A machine-learned model estimated all of the following values to approximate the stated functional; they are not calculations or measurements. Some random noise has been added.

At the estimated hybrid DFT (HSE06) level, the binding energy of the complex for neutral pair from neutral constituents (> 0 is attractive) for a substitutional Al impurity at the Ti site complexed with the Fe interstitial in anatase titanium dioxide (I41/amd, No. 141) is 3.55 eV.
With estimated hybrid DFT (HSE06), the binding energy (positive if they attract) (between neutral defects) for the Pd-In pair (Pd$_{Si}$–In$_{Si}$) in Si-I is about 0.8 eV.
The entry for a layer of niobium(110) on a substrate of YB-terminated yttrium diboride (11-21) with 0.83 ML of magnesium sandwiched between them (remark: this method has passed no lab check, and failed one on pairs that react) records the estimated r2SCAN+rVV10 relaxed adhesion energy (work per area to split the interface, minimized over which surface keeps the impurity) as 2.32 J m⁻².
For a Ru substitutional adjacent to a Ti substitutional in α-Ge, the complex binding energy for neutral pair from neutral constituents (positive if bound) expected from estimated hybrid DFT (HSE06) is about 0.9 eV.
The complex binding energy for neutral pair from neutral constituents (energy cost of separating the pair) that estimated hybrid DFT (HSE06) assigns to a carbon–gold defect pair (C_i–Au_i) in zinc blende SiGe (long-range-ordered alloy) is 1.3 eV.
System: the RuZn3/silicon(100) heterointerface hosting one nickel atom in an interstitial position (remark: an idealized interface); functional: estimated DFT (r2SCAN); interfacial dopant segregation energy: -1.3 eV.
For the binding energy Eb (neutral pair from neutral constituents, positive = bound) of a substitutional Mg impurity neighboring a substitutional Mg impurity in diamond cubic silicon (Fd-3m), estimated hybrid DFT (HSE06) yields 1.8 eV.
Applied to the P2Mg2V complex in diamond cubic silicon (Fd-3m, #227), estimated hybrid DFT (HSE06) gives the full dissociation energy (cost of separating the cluster into a vacancy and individual dopants, all neutral) as 7.16 eV.
The estimated r2SCAN+rVV10 data give the interfacial work of separation (both surfaces relaxed, impurity retained by the one that binds it more strongly) for the platinum(111)/PtCoO2(01-12) interface with 0.80 ML of sulfur (remark: this method has passed no lab check, and failed one on pairs that react) as 1.2 J m⁻².
Entry for a vacancy whose nearest neighbours include two Be in diamond-cubic Ge (Fd-3m) with the copper interstitial attached (remark: all defects neutral): estimated hybrid DFT (HSE06) binding energy of the added interstitial = 2.8 eV.
For the Ba-Cl pair (Ba_{Ga}–Cl_{P}) in GaP, the binding energy for neutral pair from neutral constituents (energy cost of separating the pair) at the estimated hybrid DFT (HSE06) level of theory is about 3.22 eV.
At the estimated DFT (r2SCAN) level, the relaxed work of separation (impurity left on the energetically preferred surface) for a film of indium(101) on TiSi-terminated pentatitanium trisilicide (10-11) with boron at 3.3 atoms per nm² at the interface (remark: not checked against measurements) is 1.6 J m⁻².
For a-Y0.8Sr0.2O1.4 on silicon(100) with one selenium atom in place of a host Si atom at the interface (remark: an idealized interface; a learned potential made the glass), the energy of segregation (dopant at the optimal interface site minus dopant in the semiconductor) expected from estimated DFT (r2SCAN) is about -0.5 eV.
System: CuAu(101) on tantalum carbide (001) with hydrogen at a dose of 1.0e15 cm^-2 between them (remark: this method has passed no lab check, and failed one on pairs that react); functional: estimated r2SCAN+rVV10; work of separation (relaxed separated slabs minus the joined interface, per unit area, with the impurity on its preferred side): 1.3 J m⁻².
The table lists the estimated r2SCAN+rVV10 relaxed adhesion energy (work per area to split the interface, minimized over which surface keeps the impurity) for a layer of gold(111) on a substrate of Ti-terminated Ti2SC(0001) with chromium at a coverage of 1/4 ML sandwiched between them (remark: this method has passed no lab check, and failed one on pairs that react) as 4.1 J m⁻².
